Compound & Method & Remark & Rigid work of separation [J m-2] \\
\hline
Ag$_{3}$W electrode on a-SiO$_{2}$ & ML-r2SCAN meta-GGA & a learned potential made the glass & 0.21 \\
Ru$_{3}$Mg electrode on a-HfSiO$_{4}$, with 7 interfacial O atoms per nm² & ML-r2SCAN meta-GGA & a learned potential made the glass & 2.24 \\
AuHf on amorphous Al2O3 with 2 O/nm² between them & ML-r2SCAN meta-GGA & a learned potential made the glass & 2.95 \\
AgAl electrode on a-HfO$_{2}$ & ML-r2SCAN meta-GGA & a learned potential made the glass & 1.73 \\
IrLu electrode on a-ZrO$_{2}$ & ML-r2SCAN meta-GGA & a learned potential made the glass & 3.77 \\
Be3Ru on amorphous Al2O3 & ML-r2SCAN meta-GGA & a learned potential made the glass & 2.98 \\
crystalline Rh3Pt on amorphous Al2O3 & ML-r2SCAN meta-GGA & a learned potential made the glass & 1.16 \\
Ga3Mg on amorphous HfO2 & ML-r2SCAN meta-GGA & a learned potential made the glass & 1.64 \\
Zn$_{3}$W electrode on a-HfO$_{2}$ & ML-r2SCAN meta-GGA & a learned potential made the glass & 1.08 \\
La$_{3}$Ti electrode on a-SiO$_{2}$ & ML-r2SCAN meta-GGA & a learned potential made the glass & 2.94 \\
AuMo electrode on a-HfO$_{2}$ & ML-r2SCAN meta-GGA & a learned potential made the glass & 1.20 \\
crystalline Mo3AlC4 on amorphous HfSiO4 & ML-r2SCAN meta-GGA & a learned potential made the glass & 1.15 \\
Ti3Zr on amorphous HfO2 with 7 O/nm² between them & ML-r2SCAN meta-GGA & a learned potential made the glass & 3.41 \\
Rh$_{3}$Au electrode on a-SiO$_{2}$ & ML-r2SCAN meta-GGA & a learned potential made the glass & 0.26 \\
AgNi electrode on a-Al$_{2}$O$_{3}$ & ML-r2SCAN meta-GGA & a learned potential made the glass & 0.62 \\
largely disordered Ti3Tl on amorphous ZrO2 & ML-r2SCAN meta-GGA & a learned potential made the glass & 3.71 \\
GaMn electrode on a-HfO$_{2}$ & ML-r2SCAN meta-GGA & a learned potential made the glass & 0.80 \\
W3In on amorphous Al2O3 & ML-r2SCAN meta-GGA & a learned potential made the glass & 0.77 \\
largely disordered Pb$_{3}$Ti electrode on a-HfO$_{2}$, with 2 interfacial O atoms per nm² & ML-r2SCAN meta-GGA & a learned potential made the glass & 2.05 \\
crystalline MoTaN$_{2}$ electrode on a-HfO$_{2}$, with 7 interfacial O atoms per nm² & ML-r2SCAN meta-GGA & a learned potential made the glass & 4.23 \\
crystalline V$_{3}$Al electrode on a-SiO$_{2}$ & ML-r2SCAN meta-GGA & a learned potential made the glass & 2.10 \\
Pt$_{3}$Pb electrode on a-SiO$_{2}$ & ML-r2SCAN meta-GGA & a learned potential made the glass & 0.15 \\
crystalline Ti$_{3}$HfN$_{4}$ electrode on a-Al$_{2}$O$_{3}$ & ML-r2SCAN meta-GGA & a learned potential made the glass & 1.37 \\
Mg3W on amorphous Al2O3 & ML-r2SCAN meta-GGA & a learned potential made the glass & 1.68 \\
Zr$_{3}$Os electrode on a-SiO$_{2}$ & ML-r2SCAN meta-GGA & a learned potential made the glass & 2.77 \\
TaSb electrode on a-Al$_{2}$O$_{3}$ & ML-r2SCAN meta-GGA & a learned potential made the glass & 0.28 \\
Ga$_{3}$Zr electrode on a-Al$_{2}$O$_{3}$ & ML-r2SCAN meta-GGA & a learned potential made the glass & 0.84 \\
crystalline Mg$_{3}$Os electrode on a-ZrO$_{2}$ & ML-r2SCAN meta-GGA & a learned potential made the glass & 2.81 \\
Be$_{3}$Ti electrode on a-HfO$_{2}$, with 4.5 interfacial O atoms per nm² & ML-r2SCAN meta-GGA & a learned potential made the glass & 3.53 \\
largely disordered OsTi on amorphous HfO2 with 4.5 O/nm² between them & ML-r2SCAN meta-GGA & a learned potential made the glass & 4.03 \\
crystalline Ti$_{3}$ZrN$_{4}$ electrode on a-ZrO$_{2}$, with 2 interfacial O atoms per nm² & ML-r2SCAN meta-GGA & a learned potential made the glass & 3.68 \\
Ru$_{3}$Rh electrode on a-Al$_{2}$O$_{3}$, with 7 interfacial O atoms per nm² & ML-r2SCAN meta-GGA & a learned potential made the glass & 1.49 \\